Surrogate-model predictions

| Compound | Symmetry | System | Theory | Remark | Result |
|---|---|---|---|---|---|
| zinc-blende GaAs | - | extra, interstitial Cu atom paired with an extra, interstitial Li atom | ML-predicted HSE06 | - | defect-pair binding energy for Cu_i(-1) + Li_i(+1) → Cu_i–Li_i(0) 0.65 eV |
| wurtzite GaN | - | interstitial Cr and interstitial Li side by side | ML-HSE06 | shallow levels aren't counted | ε(+3/+2) referenced to the valence band edge 1.21 eV |
| rhombohedral perovskite LaAlO3 | - | Ga on La's site next to Si on La's site | ML-HSE06 | - | pair binding energy (Ga_La(+1) + Si_La(+1) → Ga_La–Si_La(+2)) 0.59 eV |
| β-Si3N4 | - | first-neighbour pair formed by the P-on-Si substitution and As on the N sublattice | surrogate HSE06 | - | binding energy of the -1 complex 1.73 eV |
| silicon | - | H_i-Na_i complex | ML-HSE06 | shallow levels aren't counted | ε(+2/0) above the valence band maximum 0.14 eV |
| litharge-type SnO | - | interstitial S atom in the +2 charge state | estimated HSE06 | - | rate-limiting migration barrier 1.2 eV |
| monoclinic ZrO2 | - | Cl_i interstitial paired with a manganese interstitial | ML-predicted HSE06 | shallow levels aren't counted | +3/+2 thermodynamic level (from VBM) 1.97 eV |
| hexagonal La2O3 | - | interstitial Cr next to interstitial O | ML-estimated HSE06 | shallow levels aren't counted | +2/+1 ionization level above the VBM 1.93 eV |
| CdTe | F-43m | migration of interstitial Zr, zinc-blende, charge +2 | ML-r2SCAN | - | migration barrier 1.22 eV |
| 3C-SiC | - | Cl_i-F_i pair | ML-predicted HSE06 | shallow levels aren't counted | +2/0 ionization level above the VBM 0.46 eV |
| α-quartz GeO2 | P3121 | Fe interstitial beside Li on the Ge site | ML-estimated HSE06 | shallow levels aren't counted | position of the +2/+1 level above the VBM 0.37 eV |
| polar orthorhombic hafnia | Pca2_1 | substitutional Ni on the Hf site paired with interstitial vanadium | estimated HSE06 | - | binding energy ((Ni_Hf–vanadium_i)• from Ni_Hf′′ + vanadium_i•••, positive means attraction) 2.32 eV |
| α-Al2O3 | - | nearest-neighbor pair of an extra, interstitial lithium atom and a Ta_Al substitution | ML-estimated HSE06 | shallow levels aren't counted | +2/+1 ionization level above the VBM 5.23 eV |
| wurtzite AlN | P63mc | first-neighbour pair formed by Cr at an interstitial site and the Co interstitial | surrogate HSE06 | shallow levels aren't counted | position of the 0/-1 level above the VBM 5.1 eV |
| zinc-blende ZnTe | - | single Mn interstitial in the first coordination shell of Fe at a site normally held by Zn | ML-HSE06 | - | binding energy (Fermi level at mid-gap) 0.4 eV |
| CaF2 | Fm-3m | Al on Ca's site next to Si on Ca's site | estimated HSE06 | - | binding energy of the pair in charge state +3 0.07 eV |
| zinc-blende BN | - | interstitial vanadium adjacent to O replacing N | estimated HSE06 | - | complex binding energy (positive means attraction) for O_N^1+ + vanadium_i^0 ⇌ (O_N–vanadium_i)^1+ 1.07 eV |
| HfZrO4 | Pc | nearest-neighbour configuration of the Si-on-O substitution and I on the O sublattice, an ordered alloy | ML-HSE06 | - | binding energy, neutral complex from neutral partners 2.55 eV |
| C | Fd-3m | I atom occupying a C site next to a P atom occupying a C site | ML-predicted HSE06 | - | energy gain upon I_C(-1) + P_C(0) + e⁻ → I_C–P_C(-2) 1.83 eV |
| wurtzite ZnO | - | Se on interstitial sites, q = +2 | estimated r2SCAN | - | migration barrier 0.89 eV |
| cubic InP | F-43m | fluorine at a phosphorus site paired with selenium at a phosphorus site | estimated HSE06 | shallow levels aren't counted | thermodynamic +3/+1 level above the valence band 0.53 eV |
| α-quartz SiO2 | - | 1NN complex of P at a site normally held by Si with a single H interstitial | estimated HSE06 | shallow levels aren't counted | charge transition level (+2/0) below the conduction band minimum 4.47 eV |
| bixbyite In2O3 | - | complex of a Ca atom occupying an In site and an extra, interstitial O atom | estimated HSE06 | - | binding energy of the pair in charge state -1 0.46 eV |
| hafnon (HfSiO4) | - | first-neighbour pair formed by Mg substituting for Hf and a single Mg atom replacing Hf | surrogate HSE06 | - | binding energy (positive if they attract) (Mg_Hf(-2) + Mg_Hf(-2) → Mg_Hf–Mg_Hf(-4)) -1.26 eV |
| crystalline InGaZnO4, with Ga and Zn ordered in rows | - | Hf-on-In substitution immediately neighbouring the Be_Zn substitutional defect | ML-HSE06 | - | binding energy evaluated at the conduction band's bottom 0.1 eV |
| zinc-blende ZnSe | - | Mn atom at an interstitial site [+2] | ML-estimated r2SCAN | - | diffusion barrier 0.54 eV |
| zinc-blende ZnS | - | Be on the Zn site paired with a Zn vacancy [-2] | ML-predicted r2SCAN | - | rate-limiting migration barrier 1.57 eV |
| zircon-type ZrSiO4 | - | Cl at a site normally held by O as a nearest neighbour of the Na-on-Si substitution | ML-estimated HSE06 | shallow levels aren't counted | +3/+2 ionization level above the VBM 0.24 eV |
| GaSb | F-43m | Zr migration by the interstitial mechanism, zinc-blende, charge +2 | estimated r2SCAN | - | activation energy for migration 1.58 eV |
| 2H-MoS2 | - | substitutional C on the Mo site and the Cl_S substitutional defect on neighbouring sites | estimated HSE06 | shallow levels aren't counted | thermodynamic charge transition level (0/-1) from the valence band 0.61 eV |
| β-Ga2O3 | - | C on Ga's site next to Nb on Ga's site | ML-estimated HSE06 | - | charge-neutral pair binding energy 0.56 eV |
| TiSi2 | - | O_Si bound to a nearest-neighbour Si vacancy, C54 | ML-predicted r2SCAN | - | kinetic barrier to long-range diffusion 1.06 eV |